Estimated by a model fitted to DFT

- alpha-quartz GeO2, P–Ni defect pair (P_Ge–Ni_i): surrogate DFT-HSE06 (remark: shallow levels aren't counted) transition level (1+/1-) above Ev 4.86 eV
- rhombohedral perovskite LaAlO3, Be–Mo defect pair (Be_La–Mo_La): ML-predicted DFT-HSE06 pairing energy (energy cost of separating the pair) for (Be_La-Mo_La) (q = -1) formed from Be_La (q = -1) + Mo_La (q = 0) 0.35 eV
- rutile SnO2, Al–K defect pair (Al_Sn–K_Sn): ML-estimated DFT-HSE06 (remark: shallow levels aren't counted) double acceptor level (1-/2-) above Ev 1.31 eV
- hexagonal La2O3 (P-3m1), Al on La's site next to Be on La's site: ML-estimated DFT-HSE06 pairing energy (energy cost of separating the pair) for neutral pair from neutral constituents 0.29 eV